# Predictions of a model fitted to DFT for known or invented materials (not calculations)

Task: estimate the ML-r2SCAN+rVV10 result for 1L-ZrS₂ on an IrTe₂ electrode.
Answer: unrelaxed work of separation 0.28 J/m²

Q: What does ML-r2SCAN+rVV10 give for 1L-antimonene on a Mg(101̄0) electrode?
A: The unrelaxed work of separation is 0.63 J/m².

Task: estimate the ML-r2SCAN+rVV10 result for monolayer PdSe2 on VSe2.
Answer: unrelaxed work of separation 0.29 J/m²

Q: What does ML-r2SCAN+rVV10 give for 1L-HfSe₂ on a Cu(100) electrode?
A: The unrelaxed work of separation is 0.94 J/m².

Q: What does ML-r2SCAN+rVV10 give for 1L-SnS₂ on a Ru(0001) electrode?
A: The unrelaxed work of separation is 6.29 J/m².

Task: estimate the ML-r2SCAN+rVV10 result for 1L-Bi₂Te₃ on a Ta(111) electrode.
Answer: unrelaxed work of separation 4.16 J/m²

Q: What does ML-r2SCAN+rVV10 give for 1L-HfSe₂ on a NbS₂ electrode?
A: The unrelaxed work of separation is 0.27 J/m².

Q: What does ML-r2SCAN+rVV10 give for 1L-TiS₃ on an As(011̄2) electrode?
A: The unrelaxed work of separation is 0.37 J/m².

Task: estimate the ML-r2SCAN+rVV10 result for monolayer HfSe2 on Sn(101).
Answer: unrelaxed work of separation 0.39 J/m²

Task: estimate the ML-r2SCAN+rVV10 result for monolayer PtTe2 on WSi2(110).
Answer: unrelaxed work of separation 1.37 J/m²

Task: estimate the ML-r2SCAN+rVV10 result for 1L-WS₂ on a ZrSiTe electrode.
Answer: unrelaxed work of separation 0.28 J/m²

Task: estimate the ML-r2SCAN+rVV10 result for monolayer WSSe (S side down) on TiS2.
Answer: unrelaxed work of separation 0.29 J/m²

Q: What does ML-r2SCAN+rVV10 give for 1L-ZrNCl on a Zn(101̄0) electrode?
A: The unrelaxed work of separation is 0.29 J/m².

Task: estimate the ML-r2SCAN+rVV10 result for 1L-ZrS₂ on a Pt₃Sn(111) electrode.
Answer: unrelaxed work of separation 1.05 J/m²

Q: What does ML-r2SCAN+rVV10 give for 1L-ZrSe₂ on a Cu₃Au(111) electrode?
A: The unrelaxed work of separation is 0.89 J/m².

Task: estimate the ML-r2SCAN+rVV10 result for 1L-GaS on a Ru(101̄0) electrode.
Answer: unrelaxed work of separation 1.39 J/m²

Q: What does ML-r2SCAN+rVV10 give for 1L-GaSe on a Ni(100) electrode?
A: The unrelaxed work of separation is 1.13 J/m².

Task: estimate the ML-r2SCAN+rVV10 result for 1L-ZrS₃ on a PdBi₂ electrode.
Answer: unrelaxed work of separation 0.36 J/m²

Task: estimate the ML-r2SCAN+rVV10 result for monolayer SnS on Td-MoTe2.
Answer: unrelaxed work of separation 0.33 J/m²

Task: estimate the ML-r2SCAN+rVV10 result for 1L-BiOBr on a Re(101̄0) electrode.
Answer: unrelaxed work of separation 0.64 J/m²

Task: estimate the ML-r2SCAN+rVV10 result for monolayer MoSSe (Se side down) on MoSi2(110).
Answer: unrelaxed work of separation 0.77 J/m²

Task: estimate the ML-r2SCAN+rVV10 result for 1L-PtSe₂ on a TiTe₂ electrode.
Answer: unrelaxed work of separation 0.28 J/m²

Task: estimate the ML-r2SCAN+rVV10 result for 1L-α-In₂Se₃ (tetrahedral In down) on a Td-WTe₂ electrode.
Answer: unrelaxed work of separation 0.24 J/m²

Task: estimate the ML-r2SCAN+rVV10 result for 1L-GeSe on a graphite electrode.
Answer: unrelaxed work of separation 0.37 J/m²

Task: estimate the ML-r2SCAN+rVV10 result for 1L-PtS₂ on an Ir(111) electrode.
Answer: unrelaxed work of separation 1.78 J/m²

Task: estimate the ML-r2SCAN+rVV10 result for 1L-GeSe on a ZrTe₂ electrode.
Answer: unrelaxed work of separation 0.31 J/m²

Task: estimate the ML-r2SCAN+rVV10 result for 1L-α-In₂Se₃ (octahedral In down) on an As(011̄2) electrode.
Answer: unrelaxed work of separation 0.35 J/m²

Q: What does ML-r2SCAN+rVV10 give for monolayer GeS on Ag(100)?
A: The unrelaxed work of separation is 0.82 J/m².

Q: What does ML-r2SCAN+rVV10 give for monolayer ZrS3 on Nb2CS2?
A: The unrelaxed work of separation is 0.29 J/m².

Task: estimate the ML-r2SCAN+rVV10 result for 1L-SnS on a Nb₂CS₂ electrode.
Answer: unrelaxed work of separation 0.41 J/m²

Task: estimate the ML-r2SCAN+rVV10 result for 1L-ZrS₂ on a NbSe₂ electrode.
Answer: unrelaxed work of separation 0.25 J/m²

Q: What does ML-r2SCAN+rVV10 give for monolayer HfSe2 on 1T-TaS2?
A: The unrelaxed work of separation is 0.27 J/m².